Approximate values from a learned model for materials that may not exist (not calculations)

Q: What does ML-r²SCAN+rVV10 give for Ni3V2Se8 [Pbam]?
A: The shear modulus is 25.0 GPa.

Q: What does ML-r²SCAN+rVV10 give for CuSrTe2 [P4/nmm]?
A: The shear modulus is 17.6 GPa.

Q: What does ML-r²SCAN give for Hf2Co9H10Pd9 [Pmn21]?
A: The shear modulus is 63 GPa.

Q: What does ML-r²SCAN give for SrLaAl3ZnGa3 [P2/m]?
A: The shear modulus is 37.8 GPa.